Values estimated by a neural network for real and hypothetical materials (not calculations)

Compound  Space group  System  Functional  Remark  Result
SrCaCoN2  C2/m  temperature: 300  ML-r2SCAN  -  mean lattice thermal conductivity with one isotope of each element at 300 K by the Boltzmann equation in r2SCAN 5.9 W/(m K)
amorphous SiO2/HfO2 with a mixed-oxide dipole layer (50% Sm, 50% Hg)  -  -  ML-r2SCAN  a learned potential made the glass; this method failed a lab check; the HfO2 is largely crystalline  threshold shift -0.710 V
two-layer BiMnSeO6 slab  -  -  ML-r2SCAN+rVV10  this method failed a lab check  work of separation 0.485 J/m²
GaAs/InxGa1−xAs (x = 0.4375) interface grown on InP(001)  -  -  ML-HSE06 + SOC  this method failed a lab check  hole barrier from the first layer into the second 0.15 eV
triclinic Mg2AgBiTe2  P-1, triclinic  -  ML-r2SCAN+rVV10  -  plasma frequency 1.56 eV
trigonal Na3PbTi2(MoN2)6  P-31m, trigonal  -  ML-r2SCAN  -  bulk modulus 199 GPa
LiMg2AlS4  P-42m  (001) surface  an ML model of the study of adsorption in HSE06+D4 (starting from r2SCAN's structures)  -  adsorption energy of CO by HSE06+D4 -0.31 eV
monoclinic ZnAg6Ge2  C2/m, monoclinic  -  ML-r2SCAN+rVV10  -  estimated band gap 0.00 eV
Sc2Pt3Bi  P4/mmm  Bi and Sc on each other's sites, charge: 0  ML-r2SCAN  -  energy to exchange two nearby atoms 1.33 eV
amorphous Ti40Mg35Si25 oxide  -  -  an ML model of a learned potential  -  density 3.36 g/cm³
Sr2TaN3  Cccm  -  ML-HSE06  -  electronic permittivity 5.05
orthorhombic Ca3Ga2B2  Immm, orthorhombic  -  ML-r2SCAN  -  shear modulus 35.6 GPa
tetragonal Sr7CrSn8F48  I4/mmm, tetragonal  -  ML-HSE06  -  estimated band gap 2.82 eV
AgBi2CuO2S2  P-4m2  -  ML-r2SCAN  -  bulk modulus 89 GPa
rhombohedral ScVSi  R-3m, rhombohedral  -  ML-r2SCAN  -  estimated band gap 0.00 eV
rhombohedral Rb2BiSbTe4  R-3m, rhombohedral  neutral Sb vacancy defect (VSb), Sb-rich chemical potentials  ML-r2SCAN  -  formation energy 2.28 eV
monoclinic C21H14N2O  P21, monoclinic  -  ML-r2SCAN+rVV10  -  hole mass 7.8 m_e
orthorhombic CoBi2Mg  Pmmm, orthorhombic  -  ML-HSE06  -  estimated band gap 0.00 eV
sodalite-type Mg4P6N12S  -  As replacing S (AsS), in the growth regime where the defect forms most readily  ML-r2SCAN with HSE06 band edges  further charges may be stable  formation energy with Fermi level in mid gap -0.12 eV
cubic palladium (Pd)  Fm-3m, cubic  Co at infinite dilution  ML-r2SCAN  -  heat of solution from its element -0.13 eV
orthorhombic Bi2In4O9  Pbam, orthorhombic  Bi_In–In_Bi double antisite, charge: 0  ML-r2SCAN  -  energy to exchange two nearby atoms 1.44 eV
amorphous Si48Sr44Sc8 oxynitride with 22% N  -  -  ML-HSE06  a learned potential made the glass  estimated gap with tail states 4.11 eV
Zn4Cu3AgHg4F24  P21/m  -  ML-HSE06  -  electronic permittivity 2.73
orthorhombic W2C (111) on a monoclinic MoO2 (010) substrate  -  -  ML-r2SCAN+rVV10  this method failed a lab check  work of separation 2.97 J/m²
β-Ga2O3/β-(AlxGa1−x)2O3 (x = 0.75) interface grown on β-Ga2O3(−201)  -  -  an ML model of a dielectric-dependent hybrid + SOC  this method failed a lab check  hole barrier from the first layer into the second 0.36 eV
Lu0.52Al0.48O1.5 glass  -  -  ML-r2SCAN+rVV10  a learned potential made the glass  Young's modulus 127 GPa
monoclinic Tl2LaBiSe4(100)  P2/m, monoclinic  -  ML-r2SCAN+rVV10  -  surface energy 0.31 J/m²
Bi(0001) on ZnAl2O4(001) (spinel structure)  -  -  ML-r2SCAN+rVV10 with HSE06 band edges  -  electron barrier 2.68 eV
tetragonal La2InSe(001)  P4/mmm, tetragonal  -  ML-r2SCAN  -  work function 3.23 eV
crystalline W3Ag/amorphous ZrO2 stack  -  -  ML-r2SCAN  a learned potential made the glass; this method failed a lab check  effective work function 3.95 eV
orthorhombic Zr3Ti2CuNiRh5(112)  Pmmm, orthorhombic  -  ML-r2SCAN  -  work function 4.15 eV
tetragonal Al2GeSe  I-42d, tetragonal  interstitial B (B(i)), in the growth regime where the defect forms most readily  ML-r2SCAN with HSE06 band edges  further charges may be stable  formation energy with Fermi level in mid gap 3.44 eV